Machine-learning estimates, not calculations

Mn hopping between interstitial positions in rutile SnO2 (charge state +4) was studied in ML-r2SCAN, where its migration barrier equals 1.16 eV.

Co migration by the interstitial mechanism in ZrO2 (space group P21/c) (monoclinic, charge +2) was studied in estimated HSE06, where its migration barrier equals 3.1 eV.

Migration of the Si_C–Va_C pair in rocksalt TaC was studied in ML-estimated r2SCAN, where its migration barrier equals 3.95 eV.

Within ML-r2SCAN, the Na–vacancy pair moving on the Co sublattice in CoSi₂ (space group #225) (fluorite-type) is found to have a migration barrier of 2.85 eV.

Within ML-predicted r2SCAN, migration of the Si_Zn–Va_Zn pair in ZnO (charge state -2) is found to have a migration barrier of 2.11 eV.

Ba hopping between interstitial positions in rutile TiO2 (charge state +2) was studied in surrogate r2SCAN, where its migration barrier equals 1.59 eV.

Bi migration by the interstitial mechanism in Y3Al5O12 (space group Ia-3d) (garnet, charge +3) was studied in surrogate HSE06, where its migration barrier equals 1.47 eV.

Within ML-predicted HSE06, Fe hopping between interstitial positions in rhombohedral YOF (charge state 0) is found to have a migration barrier of 1.22 eV.

Mn hopping between interstitial positions in monoclinic HfO2 (charge state 0) was studied in ML-predicted r2SCAN, where its migration barrier equals 2.68 eV.

Within estimated HSE06, B migration by the interstitial mechanism in GaP (space group F-43m) (zinc-blende, charge +3) is found to have a migration barrier of 1.37 eV.

Within ML-r2SCAN, Ru hopping between interstitial positions in Ge (charge state 0) is found to have a migration barrier of 0.81 eV.

Migration of the Re_Pt–Va_Pt pair in Pt was studied in surrogate r2SCAN, where its migration barrier equals 1.63 eV.

Within ML-HSE06, Pt hopping between interstitial positions in α-quartz SiO2 (charge state +1) is found to have a migration barrier of 0.59 eV.

Ga hopping between interstitial positions in AlAs (charge state +3) was studied in surrogate r2SCAN, where its migration barrier equals 1.16 eV.

Cr hopping between interstitial positions in diamond-cubic C (charge state +2) was studied in ML-HSE06, where its migration barrier equals 2.31 eV.

Within ML-estimated r2SCAN, migration of the Mn_Sc–Va_Sc pair in bixbyite Sc2O3 (charge state -3) is found to have a migration barrier of 2.26 eV.

Ta migration by the interstitial mechanism in SrTiO3 (space group I4/mcm) (tetragonal, charge +2) was studied in ML-estimated r2SCAN, where its migration barrier equals 2.16 eV.

Within surrogate r2SCAN, Ge hopping between interstitial positions in bulk 2H-WS2 (charge state +2) is found to have a migration barrier of 1.34 eV.

P hopping between interstitial positions in β-Ga2O3 (charge state +1) was studied in ML-HSE06, where its migration barrier equals 1.11 eV.

Within ML-predicted r2SCAN, Al migration by the vacancy mechanism in Nb (space group Im-3m) (bcc, on Nb's site, paired with a vacancy of Nb) is found to have a migration barrier of 0.98 eV.

Migration of the Br_N–Va_N pair in GaN (charge state +3) was studied in ML-r2SCAN, where its migration barrier equals 3.91 eV.

Within ML-predicted r2SCAN, N migration by the interstitial mechanism in Y2O3 (space group Ia-3) (bixbyite, charge +1) is found to have a migration barrier of 1.63 eV.

W hopping between interstitial positions in bixbyite In2O3 (charge state +6) was studied in ML-estimated r2SCAN, where its migration barrier equals 1.78 eV.

Au hopping between interstitial positions in fluorite-type CaF2 (charge state +1) was studied in ML-estimated r2SCAN, where its migration barrier equals 1.02 eV.